A fitted model's guesses (not calculations):

[ML-DFT-r2SCAN] Rh, dilute Si solute: E_sol relative to the pure solute element = -1.57 eV
[ML-DFT-r2SCAN] Sn7GeS16 (space group Immm): average lattice thermal conductivity κ_L at 300 K without isotope scattering (Boltzmann transport equation, r2SCAN) = 5.9 W m-1 K-1
[ML-r²SCAN+rVV10] InB3Sb4Se4 (space group C2) (remark: without LO-TO splitting): highest optical phonon frequency at Γ = 836 cm-1
[an ML model of a dielectric-dependent hybrid + spin-orbit coupling] β-In0.25Ga1.75O3/β-AlGaO3 on β-In0.25Ga1.75O3(−201) (remark: this method failed a lab check): valence band lineup (β-In0.25Ga1.75O3 measured from β-AlGaO3) = 0.21 eV
[ML-DFT-HSE06] Ag2MnCr2O6 (space group C2/m), (001) surface, from the bulk band edges: valence band maximum below the vacuum level = 4.21 eV
[ML-DFT-r2SCAN] LaGaSe2 (space group R-3m), (10-14) surface, from the bulk band edges: valence band maximum below the vacuum level = 3.77 eV
[ML-r²SCAN+rVV10] tetragonal FePd(001) on a hexagonal Mg(0001) substrate (remark: this method failed a lab check): separation work = 2.95 J/m2
[an ML model of the study of a defect (r²SCAN+rVV10, against HSE06's band edges)] Ca3Mg6Mn2GeTe12 (space group P-1), interstitial Na (remark: further charges may be stable): ΔE_f of the defect at midgap under optimal growth conditions for its formation = 1.28 eV
[ML-DFT-r2SCAN] SnTi3O8 (space group P-1) (remark: without LO-TO splitting): highest optical phonon frequency at Γ = 808 cm-1
[ML-DFT-r2SCAN] SrPrF6 (space group R-3) (remark: without LO-TO splitting): highest optical phonon frequency at Γ = 452 cm-1
[ML-DFT-r2SCAN] Rb10Zn2Au3F5 (space group Cm): unscreened plasma frequency = 1.44 eV
[ML-DFT-r2SCAN] La2AuO4 (space group I4/mmm), (116)-oriented surface: WF = 4.66 eV